Machine-learning estimates, not calculations

Formula; Theory; Remark; Result
P-31m CdAs₂O₆ (10-10) on an I4/mmm SrO₂ (001) substrate; ML-estimated r2SCAN+rVV10; -; separation work 0.92 J/m^2
P6₃/mmc WS₂ (0001) on a Pmmm KAuO₂ (001) substrate; ML-estimated r2SCAN+rVV10; -; separation work 0.18 J/m^2
Pm-3m FeRh(110) on P63/mcm Sc5Ge3(10-10); ML-estimated r2SCAN+rVV10; -; separation work 3.2 J/m^2
R-3c LaCuO3(01-12) on Pbam Ru5Si3(110); ML-estimated r2SCAN+rVV10; -; separation work 4.07 J/m^2
Pnma Ba₃GeO (010) on an I4/mmm Ba₄As₂O (001) substrate; ML-estimated r2SCAN+rVV10; -; separation work 0.86 J/m^2
Cc Cu₂GeS₃ (010) on a Pm-3m CsAu (110) substrate; ML-estimated r2SCAN+rVV10; -; separation work 0.94 J/m^2
Fm-3m Th(100) on P2/c ScNbO4(110); ML-estimated r2SCAN+rVV10; this method failed a lab check: work of separation; separation work 1.65 J/m^2
I4/mcm CuAl₂ (110) on an I-43d Y₂C₃ (110) substrate; ML-estimated r2SCAN+rVV10; -; separation work 2.2 J/m^2
film of Pb (111) on SnO₂ (101) (rutile structure); ML-estimated r2SCAN+rVV10; this method failed a lab check: a work of adhesion's change between two substrates; ideal work of separation (W_sep) 1.01 J/m^2
P6₃/mmc GaSe (0001) on a F-43m GaP (110) substrate; ML-estimated r2SCAN+rVV10; -; separation work 0.21 J/m^2
Fm-3m CoSi₂ (111) on a Fm-3m KCl (100) substrate; ML-estimated r2SCAN+rVV10; this method failed a lab check: work of separation; separation work 0.39 J/m^2
P6/mmm SrAg₅ (0001) on an Imma BaAg₂ (011) substrate; ML-estimated r2SCAN+rVV10; -; separation work 1.34 J/m^2
P6₃/mmc Zn (0001) on a Pnma TcP₃ (100) substrate; ML-estimated r2SCAN+rVV10; this method failed a lab check: work of separation; separation work 1.23 J/m^2
Pm-3m Ni₃Ge (100) on a P2/c ScNbO₄ (110) substrate; ML-estimated r2SCAN+rVV10; this method failed a lab check: work of separation; separation work 1.58 J/m^2
I4/mcm Mo5Si3(110) on Pa-3 CuS2(110); ML-estimated r2SCAN+rVV10; -; separation work 3.44 J/m^2
Pmn2₁ TaIrTe₄ (001) on a Cmcm Zr₃AlN (001) substrate; ML-estimated r2SCAN+rVV10; -; separation work 1.49 J/m^2